Compound & Symmetry & System & Method & Remark & Result \\
\hline
P-3m1 CaMg2N2(0001) on P-4m2 CdZnTe2(112) [zincblende (110)] & - & - & ML-r2SCAN+rVV10 & this method failed a lab check & work of separation W_sep 0.53 J/m² \\
SrCaAgF5 & P21/c & - & ML-HSE06 & - & optical dielectric constant 2.27 \\
Al5 Ca1 Pd3 & Cmcm, no. 63 & (110) face & ML-r2SCAN & - & work function Φ 3.71 eV \\
Sn1 Ti2 Zn2 & Cmmm, no. 65 & - & ML-r2SCAN & - & enthalpy of formation -0.25 eV/atom \\
a-Y0.73Si0.27O1.635 & - & - & ML-r2SCAN & a learned potential made the glass & static dielectric constant ε0 14.6 \\
P2 Te3 & P21/c, no. 14 & - & ML-r2SCAN+rVV10 & - & bulk modulus B0 18.6 GPa \\
TaB2 (0001)/NaF (100) contact & - & - & ML-r2SCAN+rVV10 with HSE06 band edges & this method failed a lab check & electron injection barrier 2.95 eV \\
La0.7Er0.3O1.5 gate dielectric on 4H-SiC & - & - & ML-r2SCAN with hybrid band edges & a learned potential made the glass; this method failed a lab check; 4f levels left out & CBO (La0.7Er0.3O1.5 minus 4H-SiC) 0.01 eV \\
Tb0.6Ti0.4O1.7 gate dielectric on InGaAs2 & - & - & ML-r2SCAN with hybrid band edges & a learned potential made the glass; this method failed a lab check; 4f levels left out & CBO (Tb0.6Ti0.4O1.7 minus InGaAs2) 2.32 eV \\
LaCu2/ZnSe (001) & - & - & ML-r2SCAN & - & interface energy E_int -1.60 J/m² \\
a-W0.58Al0.42O2.37 & - & - & ML-r2SCAN+rVV10 & a learned potential made the glass & Young's modulus (Y) 50.5 GPa \\
CrCl3·6H2O & C2/c, no. 15 & - & ML-r2SCAN+U & - & bulk modulus B0 20.4 GPa \\
Pt3Si–Al2O3 interface & - & - & ML-r2SCAN & a learned potential made the glass & work of adhesion Wad for rigid separation 1.22 J/m² \\
Al1 Pt1 Sm1 & P63/mcm, no. 193 & (0001) face & ML-r2SCAN & - & work function Φ 2.60 eV \\
Ir1 Sc1 & Cmcm, no. 63 & (101) face & ML-r2SCAN & - & work function Φ 4.17 eV \\
Ga1 Na2 Pt1 & P63/mmc, no. 194 & - & ML-r2SCAN & - & rigidity modulus 13.6 GPa \\
Pt2Ge on Ga2AsP(110) & - & - & ML-r2SCAN & - & interface energy E_int 0.36 J/m² \\
Co23Fe69Ti8 amorphous alloy & - & - & ML-r2SCAN & a learned potential made the glass; the modulus is about 15% above a fully relaxed glass's & Young's modulus (Y) 150 GPa \\
Ca2 O6 Rb3 Ta1 & C2/m, no. 12 & - & ML-r2SCAN & - & effective mass (holes) 3.7 m_0 \\
Hf2 Hg6 Ni1 & P6/mmm, no. 191 & (0001) face & ML-r2SCAN & - & surface energy σ 0.64 J/m² \\
SrMo2O4(SbO4)2 & P21/c & (010) surface & ML-RPBE & - & N adsorption energy (RPBE) 2.49 eV \\
Ag3 Bi1 & P4/mmm, no. 123 & - & ML-r2SCAN & - & Drude plasma energy ħΩ_p 6.49 eV \\
LiMgBeGaTe4 & I-4 & (103) surface & ML-r2SCAN+rVV10 & - & surface energy σ 0.55 J/m² \\
film of ZrN (100) on Cs2PbCl6 (100) & - & - & ML-r2SCAN+rVV10 & this method failed a lab check & work of separation W_sep 1.02 J/m² \\